# ML estimates for known or invented materials (not first-principles results)

ML-r²SCAN run on a-Cu68Si32 (at.%) (remark: a learned potential made the glass) finished: mass density (ρ) = 6.90 g/cm³
ML-r2SCAN+rVV10 with HSE06 band edges run on Ruddlesden-Popper Ba2ZrS4(001)/rhombohedral CaSnF6(11-20) interface finished: valence band step from CaSnF6 to Ba2ZrS4 = 5.25 eV
ML-r²SCAN run on La3Ca on amorphous Al2O3 (remark: a learned potential made the glass; this method failed a lab check) finished: gate electrode EWF = 3.34 eV
ML-r²SCAN run on crystalline Ti/a-ZrO2, with 2 interfacial O atoms per nm² (remark: a learned potential made the glass) finished: ideal work of separation with unrelaxed surfaces = 4.97 J/m^2
ML-r2SCAN+rVV10 run on I41/amd Zr9S2(101) on C2/c SrAl4O7(100) (remark: this method failed a lab check) finished: work of separation = 1.78 J/m^2
ML-vdW-DF-cx run on Sr3Be3Nb5Si6 (space group P3) finished: predicted band gap = 0.00 eV
ML-HSE06 with spin-orbit coupling run on KLaBi (space group Pnma) finished: predicted band gap = 0.00 eV
ML-r2SCAN+rVV10 run on FrCuCl6 (space group P-1) finished: effective mass of a hole (m*h) = 4.0 m₀
ML-r²SCAN run on MgIrTeO6 (space group P-31c) finished: static relative permittivity = 12.3
ML-r2SCAN with HSE06 band edges run on Hf5Si3 on Si(110), with Sn segregated at the interface (remark: this method failed a lab check) finished: n-SBH = 0.38 eV
ML-r2SCAN+rVV10 run on rhombohedral LiTaO3(11-20) grown on rhombohedral AlF3(11-20) (remark: this method failed a lab check) finished: work of separation = 2.25 J/m^2
ML-r²SCAN run on Ni5Al8 (space group I-43m), Al–Ni antisite pair, charge: 0 finished: defect formation energy E_form of a closely spaced antisite pair = 1.60 eV
ML-r2SCAN+rVV10 run on K2Si2O5·10H2O (space group C2) finished: shear modulus of elasticity = 12.2 GPa
ML-r²SCAN run on Cd4SiSn2GeP8 (space group C2/c) finished: effective mass of a hole (m*h) = 0.52 m₀
ML-DD-RSH-CAM run on Ag2GeTeSe2 (space group Cmc21), V_Ag (remark: further charges may be stable) finished: E(0/−) - E_VBM = 0.04 eV
ML-r²SCAN run on Ca2PdGe3 (space group P21212) finished: predicted band gap = 0.00 eV
ML-PBEsol + spin-orbit coupling run on NaCuSb2 (space group P-3m1) finished: intrinsic resistivity at 300 K = 29.6 μΩ·cm
ML-HSE06 run on Sr4Sb2SiS11 (space group Cmc21) finished: predicted band gap = 2.47 eV
ML-HSE06 run on cryolite-type sodium hexafluoroscandate, O_F (remark: further charges may be stable) finished: E(0/−) - E_VBM = 4.51 eV
ML-r2SCAN+rVV10 run on P63mc InN(10-10) on F-43m GaAs(111)B (remark: this method failed a lab check) finished: work of separation = 1.78 J/m^2
ML-r²SCAN run on Ba2Bi2O5 (space group Pnma), neutral O vacancy, O-rich finished: formation enthalpy = 3.07 eV
ML-r²SCAN run on GePSO (space group Cmmm) finished: average linear thermal expansion coefficient at room temperature = 16.8 ppm/K
ML-r2SCAN with HSE06 band edges run on V3Ge on InAlAs2(110) (remark: this method failed a lab check) finished: n-SBH = 0.45 eV
ML-HSE06 run on Y2ZnHgS5 (space group R3m), S on Hg's site (remark: further charges may be stable) finished: E(+/0) - E_VBM = 0.61 eV
ML-r²SCAN run on NiAg3 (space group P63/mmc), (10-10) facet finished: work function = 4.46 eV
ML-r2SCAN+D3 run on amorphous Si46Ga4S30Se20 (remark: a learned potential made the glass) finished: predicted bandgap energy with band tails omitted = 2.03 eV
an ML model of a dielectric-dependent hybrid + spin-orbit coupling run on β-Al0.75Ga1.25O3/β-Al1.5Ga0.5O3 on β-Al0.5Ga1.5O3(010) (remark: this method failed a lab check) finished: valence band step from β-Al1.5Ga0.5O3 to β-Al0.75Ga1.25O3 = 0.15 eV
ML-r2SCAN+rVV10 run on Sn(101)/ML TiS3 junction finished: work of separation without relaxation = 0.43 J/m^2
ML-r²SCAN run on ZrSi on GaN(0001) finished: interfacial energy per unit area (γ_int) = 0.70 J/m^2
ML-r²SCAN run on a-Ni36W29B35 (at.%) (remark: a learned potential made the glass) finished: mass density (ρ) = 12.38 g/cm³
ML-r2SCAN+rVV10, from the Fermi surface run on Cu3Ag3Te4S4 (space group P4mm) finished: mean intraband plasma frequency = 2.76 eV
ML-r2SCAN+rVV10 with HSE06 band edges run on Sn(100)/ML BiOBr junction (remark: this method failed a lab check) finished: n-SBH = -0.33 eV